Estimates, from a fitted model

For each compound: ML-estimated thermal conductivity k [W/(cm K)]; ML-estimated Debye temperature θ_D [K]
Ca2Bi2B is 0.0177 190
CuFeN is 0.104 380
Dy1 Li1 S2 is 0.0265 310
W<sub>0.9</sub>Sr<sub>0.1</sub>O<sub>3</sub> is 0.0398 360
Ge1 Mg1 Mn1 O4 is 0.0412 560
Bi1 Ce1 O1 Se2 is 0.0082 200
Mg<sub>0.1</sub>Ga<sub>1.9</sub>O<sub>3</sub> is 0.086 560
Li1 Se1 is 0.0160 260
Co0.98S0.02O is 0.089 500
Cr2AgCl7 is 0.0094 200
cubic Zr<sub>0.8</sub>Ti<sub>0.2</sub>CoSb (F-43m, no. 216) is 0.116 390
Ca2SnAs2 is 0.0142 280
Cl2 Cu1 S1 Tb1 is 0.0097 230
tetragonal Ba6 Se15 Yb8 (I4/m, no. 87) is 0.0141 210
YPt0.9Ni0.1Sb is 0.0203 290
Y0.77La0.23 is 0.102 200
Rb3TbCl6 is 0.0086 160
Ba13 S25 Ti6 is 0.0098 220
Cd2 Hf3 Si4 is 0.149 350
Ni<sub>0.96</sub>Nb<sub>0.04</sub>O is 0.169 590
CaH4SeO6 is 0.0137 360
K2Ti3Bi4O12 is 0.0114 320
ZrTe<sub>0.5</sub>S<sub>0.5</sub> is 0.101 300
Tl2GeS3 is 0.0056 140